Formula & Space group & Method & Remark & Result \\
\hline
Ag3GaSiO5 & Pc & ML-PBEsol+U & - & high-frequency relative permittivity 4.85 \\
C$_{17}$H$_{11}$NO & No. 2 & ML-r²SCAN+rVV10 & - & effective mass of a hole (m*$_{h}$) 7.1 m_0 \\
zirconium silicon selenide/1L bismuth oxyiodide junction & - & ML-r²SCAN+rVV10 & - & W$_{ad}$ (unrelaxed) 0.24 J/m^2 \\
Mo in Ni at 550 K & - & ML-r²SCAN & - & segregation free energy at grain boundaries (ΔF$_{seg}$) -0.28 eV \\
Re$_{3}$Ta electrode on zirconia & - & ML-r²SCAN & a learned potential made the glass; this method failed a lab check & effective work function of the metal on the dielectric 4.10 eV \\
amorphous hafnium-selenium (12 at.% Hf and 88 at.% Se) & - & ML-r²SCAN+rVV10 & a learned potential made the glass & density ρ 4.90 g/cm^3 \\
Tb5Pt2ZnC4 & Fd-3m & ML-r²SCAN & - & modulus of elasticity in shear 60 GPa \\
cubic barium zirconate (100)/rhombohedral BiAlO$_{3}$(11$\bar{2}$0) heterostructure & - & ML-r²SCAN+rVV10 with HSE06 band edges & - & valence band discontinuity ΔE$_{v}$ (positive if higher in BaZrO$_{3}$) 0.08 eV \\